Machine-learning estimates, not calculations

crystal; theory; remark; result
Pm-3m ZrRh3(100)/Fm-3m Ag(110); ML-estimated r²SCAN+rVV10; -; work of interfacial separation 3.06 J/m^2
P6422 TaSi2(0001)/Fd-3m MgCu2(111); ML-estimated r²SCAN+rVV10; -; work of interfacial separation 4.22 J/m^2
Pm-3n Mo3Ga(111)/Imma Ca3GeO(011); ML-estimated r²SCAN+rVV10; this method failed a lab check: work of separation; work of interfacial separation 2.79 J/m^2
Ce(111)–KBr(001) interface; ML-estimated r²SCAN+rVV10; this method failed a lab check: a work of adhesion's change between two substrates; work of separation (WoS) 0.43 J/m^2
CuZn(110)–ZnTiO3(0001) interface; ML-estimated r²SCAN+rVV10; this method failed a lab check: a work of adhesion's change between two substrates; work of separation (WoS) 1.02 J/m^2
I4/m Nb4N5(001)/Fm-3m Ir(111); ML-estimated r²SCAN+rVV10; -; work of interfacial separation 3.06 J/m^2
Pm-3m YPt3(100)/Cmcm InPO4(001); ML-estimated r²SCAN+rVV10; this method failed a lab check: work of separation; work of interfacial separation 2.52 J/m^2
Cmc21 SrBi2Ta2O9(100)/I41/amd BaCu2O2(001); ML-estimated r²SCAN+rVV10; -; work of interfacial separation 1.41 J/m^2
P63/mcm Hf5Ge3(10-11)/Fm-3m CoSi2(111); ML-estimated r²SCAN+rVV10; -; work of interfacial separation 3.36 J/m^2
I41md NbAs(001)/Cmcm BaPd(010); ML-estimated r²SCAN+rVV10; -; work of interfacial separation 1.49 J/m^2
Fm-3m HoAs(100) on I23 Bi12GeO20(110); ML-estimated r²SCAN+rVV10; this method failed a lab check: work of separation; work of interfacial separation 1.04 J/m^2
P-6m2 LiPd(10-10) on R-3m PdCoO2(01-12); ML-estimated r²SCAN+rVV10; -; work of interfacial separation 2.4 J/m^2